Rough figures, taken from calculations and perturbed at random.

If approximate r2SCAN is used for K in Ta at 800 K, the resulting intergranular segregation free energy is about -1.63 eV.
The table lists the approximate r2SCAN intergranular segregation free energy for Ga in Pt at 800 K as about -0.16 eV.
For Cl-doped Pt at 450 K, approximate r2SCAN gives the intergranular segregation free energy as about -1.2 eV.
When Ru in Al at 750 K is treated with approximate r2SCAN, the intergranular segregation free energy is about -0.8 eV.
For reference, the approximate r2SCAN intergranular segregation free energy for vanadium in Cu at 450 K is -0.3 eV.
Q: What is the approximate r2SCAN intergranular segregation free energy for Ir-doped Al at 850 K? A: -0.92 eV.
When Sn-doped Cu at 650 K is treated with approximate r2SCAN, the intergranular segregation free energy is -0.46 eV.
We consider P-doped Rh at 800 K, for which the approximate r2SCAN intergranular segregation free energy is -1.52 eV.
